ML estimates:

With ML-r2SCAN with HSE06 band edges, we obtain for the Zr2Cu/ZnO(000-1) interface (remark: this method failed a lab check) an electron injection barrier of -0.18 eV.
Calculations on the HfRh/ZnO(10-10) interface with ML-r2SCAN with HSE06 band edges (remark: this method failed a lab check) yield an electron injection barrier of -0.30 eV.
With ML-r2SCAN with HSE06 band edges, we obtain for the TiNi/In2AsP(001) interface (remark: this method failed a lab check) an electron injection barrier of -0.12 eV.
With ML-r2SCAN with HSE06 band edges, we obtain for the W/Ge(111) interface (remark: this method failed a lab check) an electron injection barrier of 0.61 eV.
With ML-r2SCAN with HSE06 band edges, we obtain for the PtSb/Si(001) interface, with Au segregated at the interface (remark: this method failed a lab check) an electron injection barrier of 0.72 eV.
With ML-r2SCAN with HSE06 band edges, we obtain for Y3Si5 on 4H-SiC(000-1) (remark: this method failed a lab check) an electron injection barrier of 2.08 eV.
Calculations on the Rh2Sn/α-Ga2O3(11-20) interface with ML-r2SCAN with HSE06 band edges (remark: this method failed a lab check) yield an electron injection barrier of 0.97 eV.
With ML-r2SCAN with HSE06 band edges, we obtain for the IrSn/AlGaSb2(110) interface (remark: this method failed a lab check) an electron injection barrier of 0.46 eV.
With ML-r2SCAN with HSE06 band edges, we obtain for the V2Ga5/Si(001) interface (remark: this method failed a lab check) an electron injection barrier of 0.50 eV.
With ML-r2SCAN with HSE06 band edges, we obtain for the Al/N-terminated diamond(110) interface (remark: this method failed a lab check) an electron injection barrier of 2.67 eV.
With ML-r2SCAN with HSE06 band edges, we obtain for the RhBi/c-BN(001) interface (remark: this method failed a lab check) an electron injection barrier of 3.33 eV.
Calculations on VNi3 on AlGaN2(0001) with ML-r2SCAN with HSE06 band edges (remark: this method failed a lab check) yield an electron injection barrier of 1.64 eV.
Calculations on ZrGe on AlN(000-1) with ML-r2SCAN with HSE06 band edges (remark: this method failed a lab check) yield an electron injection barrier of 2.17 eV.
With ML-r2SCAN with HSE06 band edges, we obtain for the Rh2Ge/SiGe(110) interface (remark: this method failed a lab check) an electron injection barrier of 0.76 eV.
Calculations on the Fe3Ge/SiGe(110) interface with ML-r2SCAN with HSE06 band edges (remark: this method failed a lab check) yield an electron injection barrier of 0.61 eV.
Calculations on the TiSb2/N-terminated diamond(001) interface with ML-r2SCAN with HSE06 band edges (remark: this method failed a lab check) yield an electron injection barrier of 3.26 eV.
Calculations on the Mg2La/O-terminated diamond(110) interface with ML-r2SCAN with HSE06 band edges (remark: this method failed a lab check) yield an electron injection barrier of 3.72 eV.
Calculations on the HfSn/N-terminated diamond(001) interface with ML-r2SCAN with HSE06 band edges (remark: this method failed a lab check) yield an electron injection barrier of 3.36 eV.
With ML-r2SCAN with HSE06 band edges, we obtain for the Ta3Sn/ZnO(0001) interface (remark: this method failed a lab check) an electron injection barrier of -0.69 eV.
With ML-r2SCAN with HSE06 band edges, we obtain for Sm on GaP(001) (remark: this method failed a lab check; 4f levels left out) an electron injection barrier of 0.83 eV.
Calculations on the Re2P/c-BN(001) interface with ML-r2SCAN with HSE06 band edges (remark: this method failed a lab check) yield an electron injection barrier of 3.24 eV.
With ML-r2SCAN with HSE06 band edges, we obtain for the HfSi2/Ge(001) interface (remark: this method failed a lab check) an electron injection barrier of 0.49 eV.
Calculations on the ScPt/GaN(000-1) interface with ML-r2SCAN with HSE06 band edges (remark: this method failed a lab check) yield an electron injection barrier of 0.66 eV.
With ML-r2SCAN with HSE06 band edges, we obtain for the TiAl3/H-terminated diamond(111) interface (remark: this method failed a lab check) an electron injection barrier of 4.82 eV.
With ML-r2SCAN with HSE06 band edges, we obtain for the HfMo2/Ga2AsP(110) interface (remark: this method failed a lab check) an electron injection barrier of 0.90 eV.
With ML-r2SCAN with HSE06 band edges, we obtain for the Zr5Pb3/Si(001) interface, with Mo segregated at the interface (remark: this method failed a lab check) an electron injection barrier of 0.29 eV.
Calculations on the ErGa2/H-terminated diamond(111) interface with ML-r2SCAN with HSE06 band edges (remark: this method failed a lab check; 4f levels left out) yield an electron injection barrier of 4.36 eV.
With ML-r2SCAN with HSE06 band edges, we obtain for the ScCu2Ga/InGaP2(001) interface (remark: this method failed a lab check) an electron injection barrier of 0.54 eV.
With ML-r2SCAN with HSE06 band edges, we obtain for the Hf2Ga3/InP(001) interface (remark: this method failed a lab check) an electron injection barrier of 0.36 eV.
Calculations on the Eu/AlN(0001) interface with ML-r2SCAN with HSE06 band edges (remark: this method failed a lab check) yield an electron injection barrier of 1.76 eV.
Calculations on the Sc5Sn3/AlN(10-10) interface with ML-r2SCAN with HSE06 band edges (remark: this method failed a lab check) yield an electron injection barrier of 2.30 eV.
With ML-r2SCAN with HSE06 band edges, we obtain for HfGe on O-terminated diamond(110) (remark: this method failed a lab check) an electron injection barrier of 3.17 eV.